Within ML-r2SCAN, tetragonal CaTiGa8Fe6Pd3 (#81) is found to have an elastic stiffness constant C44 of 50.6 GPa.
tetragonal SLaBi2 (#129) was studied in ML-r2SCAN+rVV10, where its elastic stiffness constant C44 equals 12.6 GPa.
Within ML-r2SCAN+U, monoclinic Nb4Ni3W2O12 (niobium nickel tungsten oxide) (#3) is found to have an elastic stiffness constant C44 of 75.8 GPa.
Within ML-r2SCAN, monoclinic SrMnOSe (#11) is found to have an elastic stiffness constant C44 of 20.8 GPa.
Within ML-r2SCAN, tetragonal intermetallic Sc2MoGa (#123) is found to have an elastic stiffness constant C44 of 52.6 GPa.
Within ML-r2SCAN, hexagonal intermetallic Zr6ZnSn (#187) is found to have an elastic stiffness constant C44 of 43.3 GPa.
rhombohedral Ag6TcF12 (silver technetium fluoride) (#148) was studied in ML-r2SCAN, where its elastic stiffness constant C44 equals 3.9 GPa.
Within ML-r2SCAN, monoclinic intermetallic Fe2MgAl8 (#12) is found to have an elastic stiffness constant C44 of 64.7 GPa.
hexagonal intermetallic Ga15Fe3Pd2Rh20 (#187) was studied in ML-r2SCAN, where its elastic stiffness constant C44 equals 73.2 GPa.
Within ML-r2SCAN, Sc3RuRh2Ga3 (P-62m) is found to have an elastic stiffness constant C44 of 48.2 GPa.
Within ML-r2SCAN, orthorhombic Ca2LuCu2GaO7 (#46) is found to have an elastic stiffness constant C44 of 66.7 GPa.
rhombohedral intermetallic YMn2Zn9 (#166) was studied in ML-r2SCAN, where its elastic stiffness constant C44 equals 54.9 GPa.
Ba2ScGaS5 (Cmc21) was studied in ML-r2SCAN+rVV10 and r2SCAN, where its elastic stiffness constant C44 equals 20.6 GPa.
tetragonal CaAlF4 (calcium aluminum fluoride) (#140) was studied in ML-r2SCAN, where its elastic stiffness constant C44 equals 34.9 GPa.
BaCr5Ni5GeP5 (Amm2) was studied in ML-r2SCAN, where its elastic stiffness constant C44 equals 70.2 GPa.
Within ML-r2SCAN+rVV10, orthorhombic FrCeZnSe3 (francium cerium zinc selenide) (#63) is found to have an elastic stiffness constant C44 of 8.1 GPa.